Crystal  Space group  Method  Resistivity ρ at 300 K [micro-ohm cm]
tetragonal SnW2Ta  P4/nmm  ML-DFT (PBEsol)  27.8
triclinic Cu2FeHf  P1  ML-PBEsol+SOC  55
cubic AlFe4Nb  F-43m  ML-DFT (r2SCAN)  47
AuZn3  P63/mmc  ML-DFT (PBEsol)  6.5
Nb3Ru  Pm-3n  ML-DFT (r2SCAN)  29.7
hexagonal Ni6MgSi4  P-6m2  ML-DFT (r2SCAN)  25.2
monoclinic Mg9Rh2  Pc  ML-DFT (PBEsol)  22.0
hexagonal InPtLa  P-62m  ML-PBEsol+SOC  69
La16GeTe3As12  Cmmm  ML-DFT (r2SCAN)  33.6
Zr3Mo2Zn  P4/mmm  ML-DFT (r2SCAN)  40.5
tetragonal MoScN  P4/nmm  ML-DFT (r2SCAN)  19.3
orthorhombic Zr3CAs  Cmcm  ML-DFT (r2SCAN)  36.8
orthorhombic Ag9In2Nb3Mg2  Imm2  ML-DFT (r2SCAN)  33.8
orthorhombic BePt2In2Lu  Cmmm  ML-DFT (r2SCAN)  17.4
monoclinic Hg2TeO5  C2/c  ML-DFT (PBEsol)  42.2
rhombohedral Be2Ni3B2  R-3m  ML-DFT (r2SCAN)  12.8
monoclinic In10MgO17  C2/m  ML-DFT (PBEsol)  60
tetragonal Al5RhRu4  P4/mmm  ML-DFT (r2SCAN)  8.1
monoclinic Ir4Bi3Cu2In9  Pm  ML-PBEsol+SOC  41.8
rhombohedral CuTi2Zr3As5  R3m  ML-DFT (r2SCAN)  59
triclinic MnY2C4  P-1  ML-DFT (r2SCAN)  76
orthorhombic TaTi2Ge6  C222  ML-DFT (r2SCAN)  19.6
cubic InNi4Sr  F-43m  ML-DFT (r2SCAN)  24.4
hexagonal TaLu2Te  P6_3/mmc  ML-DFT (r2SCAN)  69